A fitted model's guesses.

With ML-r2SCAN+rVV10, we obtain for K3CeNp2S6 (potassium cerium neptunium sulfide) (C2/m, No. 12) an electron density of states mass of 0.8 m_e. With ML-r2SCAN, we obtain for Ag2Mg3Br8 (silver magnesium bromide) (C2/m, No. 12) an electron density of states mass of 0.3 m_e. With ML-r2SCAN+U, we obtain for HoMn2O5 (Pbam) an electron density of states mass of 5 m_e. With ML-r2SCAN+rVV10, we obtain for Ru6F18N4O6 (P21/c, No. 14) an electron density of states mass of 18 m_e. Calculations on Y2Ba6Ge3S15 (Cm, No. 8) with ML-r2SCAN+rVV10 yield an electron density of states mass of 1.4 m_e. Calculations on Na2PdF5 (sodium palladium fluoride) (P23, No. 195) with ML-r2SCAN yield an electron density of states mass of 15 m_e. Calculations on Zr4H6CuN6Na2O4 (P2/c, No. 13) with ML-r2SCAN+rVV10 yield an electron density of states mass of 5 m_e. Calculations on Rb2PdRh2S4 (rubidium palladium rhodium sulfide) (Fmmm, No. 69) with ML-r2SCAN yield an electron density of states mass of 3 m_e. Calculations on K2DyYSe4 (potassium dysprosium yttrium selenide) (R-3m, No. 166) with ML-r2SCAN+rVV10 yield an electron density of states mass of 1.3 m_e. With ML-r2SCAN+rVV10, we obtain for C4H14PdN2O10P2 (P21, No. 4) an electron density of states mass of 16 m_e. Calculations on WTl2Cl4F2 (C2/m, No. 12) with ML-r2SCAN+U+rVV10 yield an electron density of states mass of 9 m_e. With ML-r2SCAN+rVV10, we obtain for TaHf2P3O14 (Pna21, No. 33) an electron density of states mass of 7 m_e. With ML-r2SCAN+rVV10, we obtain for K2WS3 (potassium tungsten sulfide) (P-1, No. 2) an electron density of states mass of 4 m_e. With ML-r2SCAN, we obtain for Rb3In4Fe3O12 (P3) an electron density of states mass of 0.5 m_e. Calculations on Tl2BaSnCl6 (thallium barium tin chloride) (R3, No. 146) with ML-r2SCAN+rVV10 yield an electron density of states mass of 2.0 m_e. Calculations on AgRaSF (P4/nmm, No. 129) with ML-r2SCAN+rVV10 yield an electron density of states mass of 0.3 m_e. With ML-r2SCAN+rVV10, we obtain for K3Dy2YTe6 (potassium dysprosium yttrium telluride) (C2/m, No. 12) an electron density of states mass of 1.2 m_e. With ML-r2SCAN+U, we obtain for NiTi3O8 (nickel titanium oxide) (I4/mmm, No. 139) an electron density of states mass of 2.4 m_e. Calculations on KFrSnF6 (potassium francium tin fluoride) (P312, No. 149) with ML-r2SCAN yield an electron density of states mass of 0.6 m_e. Calculations on ZnCaAsF (P4/nmm, No. 129) with ML-r2SCAN yield an electron density of states mass of 0.5 m_e. With ML-r2SCAN+U, we obtain for KSr2Cr3F14 (potassium strontium chromium fluoride) (I4/mmm, No. 139) an electron density of states mass of 4 m_e. Calculations on W9S17 (C2/m) with ML-r2SCAN+rVV10 yield an electron density of states mass of 2.4 m_e. Calculations on MnV2Se2S2 (C2/m) with ML-r2SCAN yield an electron density of states mass of 3 m_e. Calculations on FeBa4SbO8 (Cmmm, No. 65) with ML-r2SCAN+U yield an electron density of states mass of 8 m_e.